# Machine-learning estimates

Calculations on the (104) face of tetragonal Zr3Ti2Zn (P4/mmm, No. 123) with ML-r²SCAN yield a surface energy of 1.73 J/m².

With ML-r²SCAN, we obtain for the (010) face of monoclinic Ba2GaO3 (P2_1, No. 4) a surface energy of 0.56 J/m².

Calculations on the (001) surface of Ag3Zn4NbO8 (P-4) with ML-r²SCAN yield a surface energy of 0.83 J/m².

With ML-r2SCAN+rVV10, we obtain for the (010) face of orthorhombic RhZn2Al (Cmme, No. 67) a surface energy of 1.62 J/m².

With ML-r2SCAN+rVV10, we obtain for the (116) face of tetragonal Cs2CdI4 (I-4, No. 82) a surface energy of 0.20 J/m².

Calculations on the (111) face of tetragonal Cs2PtF4 (P4/mmm, No. 123) with ML-r2SCAN+rVV10 yield a surface energy of 0.29 J/m².

Calculations on the (10-12) face of trigonal Cs2Hf (P-3m1, No. 164) with ML-r2SCAN+rVV10 yield a surface energy of 0.16 J/m².

With ML-r²SCAN, we obtain for the (111) face of orthorhombic MnAl (Cmcm, No. 63) a surface energy of 1.55 J/m².